- Hf2AuTl3 (Imm2): ML-r2SCAN plasma frequency ω_p 3.2 eV
- MgRh3Zn2 (P4/mmm): ML-r2SCAN plasma frequency ω_p 6.6 eV
- LiLa2Si2Ni2Pb2 (P4mm): ML-r2SCAN plasma frequency ω_p 3.6 eV
- Fe2Ir3 (R-3m): ML-r2SCAN plasma frequency ω_p 5.6 eV
- Sn8NiAu2 (P63mc): ML-r2SCAN plasma frequency ω_p 4.4 eV
- PtCu22Au4 (F-43m): ML-r2SCAN plasma frequency ω_p 5.7 eV
- Ti2PTe2 (P63/mmc): ML-r²SCAN+rVV10 plasma frequency ω_p 3.0 eV
- CaNiCo3 (I4mm): ML-r2SCAN plasma frequency ω_p 4.3 eV
- Mn3CoGa2 (Cmmm): ML-r2SCAN plasma frequency ω_p 3.6 eV
- CoNi6Ga (R-3m): ML-r2SCAN plasma frequency ω_p 5.1 eV
- Y4Zn21Pd7 (I4/mmm): ML-r2SCAN plasma frequency ω_p 3.9 eV
- PuCo2Ge2 (I4/mmm): ML-r2SCAN plasma frequency ω_p 2.8 eV
- LaAu2Te4 (C2/m): ML-r2SCAN plasma frequency ω_p 3.1 eV
- EuAuPb2 (Cmcm): ML-r2SCAN plasma frequency ω_p 3.4 eV
- LiHgPb2 (P4mm): ML-r2SCAN plasma frequency ω_p 6.8 eV
- SrPt2Zn4 (P42/mnm): ML-r2SCAN plasma frequency ω_p 5.4 eV
- Cu2Ag2Au5 (C2/m): ML-r2SCAN plasma frequency ω_p 7.3 eV
- Ca2Cu6P5 (I4/mmm): ML-r2SCAN plasma frequency ω_p 3.2 eV
- ZrTi5Ni6 (Cmmm): ML-r2SCAN plasma frequency ω_p 3.9 eV
- Mg6Zr4Sc5Zn (P4/mmm): ML-r2SCAN plasma frequency ω_p 2.4 eV
- Ti4VGe6 (Pbam): ML-r2SCAN ħω_p (r²SCAN) 2.4 eV
- BiCa2Mg2Sn2 (R-3m): ML-r2SCAN plasma frequency ω_p 2.5 eV
- IrPd2Mg (P4/mmm): ML-r2SCAN plasma frequency ω_p 5.7 eV
- Sc4Zn5Cu2Ni4 (P6/mmm): ML-r2SCAN plasma frequency ω_p 3.9 eV
- Ba2NiIr4Ge4 (Cmcm): ML-r2SCAN plasma frequency ω_p 2.2 eV
- Sn5SbAs4 (R-3m): ML-r2SCAN plasma frequency ω_p 7.6 eV
- YBi2Ge2 (R-3m): ML-r²SCAN+rVV10 plasma frequency ω_p 4.4 eV
- Sn2Cu2In (Cmmm): ML-r2SCAN plasma frequency ω_p 7.3 eV
- LaTiNi (P4/nmm): ML-r2SCAN plasma frequency ω_p 3.9 eV
- Ba14Sr3CaAg3 (P4/m): ML-r2SCAN plasma frequency ω_p 1.4 eV
- Sr4Ni3O10 (I4/mmm): ML-r²SCAN+U plasma frequency ω_p 2.7 eV
- MnCoP (Pnma): ML-r2SCAN plasma frequency ω_p 2.1 eV